A machine-learned model estimated all of the following values to approximate the stated functional; they are not calculations or measurements. Some random noise has been added.

Checked the ML-HSE06 hybrid DFT defect-pair binding energy (all species neutral, positive for attraction) for a single Ba atom replacing Te and the Sb_Mo substitutional defect in adjacent positions in the ML MoTe₂ lattice and got about 1.6 eV.
This section concerns H on F's site next to interstitial Ru in CaF2 (Fm-3m), whose Eb (positive if bound) for neutral pair from neutral constituents in ML-HSE06 hybrid DFT is 4.5 eV.
Note on P at the O position complexed with interstitial Ni in magnesia: binding energy (isolated defects minus complex) for neutral pair from neutral constituents with ML-HSE06 hybrid DFT is 4.7 eV.
If ML-HSE06 hybrid DFT is used for phosphorus on the oxygen site neighboring interstitial oxygen in rutile titanium dioxide (P4_2/mnm, #136), the resulting pairing energy (energy cost of separating the pair) for neutral pair from neutral constituents is about 4.28 eV.
Question: For Sb on N's site next to Te on O's site in Si2N2O (Cmc21), what is the binding energy of the complex (> 0 is attractive) for neutral pair from neutral constituents in ML-HSE06 hybrid DFT? Answer: 0.4 eV.
Property: E<sub>bind</sub> (neutral defects, > 0 is attractive); system: substitutional Ni on the Ga site adjacent to substitutional As on the Sb site in gallium antimonide-I; ML-HSE06 hybrid DFT value: 0.1 eV.
Turning to an oxygen dopant on an arsenic site next to a phosphorus dopant on a gallium site in gallium arsenide (GaAs), the ML-HSE06 hybrid DFT binding energy (positive if they attract) (between neutral defects) amounts to 1.90 eV.
Estimated association energy (neutral pair from neutral constituents, positive = bound) for a pair made of an As-for-O substitution and interstitial Ru in θ-Al2O3 (ML-HSE06 hybrid DFT): 4.86 eV.
The ML-HSE06 hybrid DFT binding energy (neutral pair from neutral constituents, > 0 is attractive) for a pair made of a P substitutional on O and a Sb substitutional on Mg in magnesia (MgO) is 4.98 eV.
What does ML-HSE06 hybrid DFT give for the binding energy for neutral pair from neutral constituents (isolated defects minus complex) of substitutional Ti on the Mo site next to an interstitial Na atom (Ti_Mo–Na_i) in molybdenite (MoS2) (P63/mmc)? 1.5 eV.
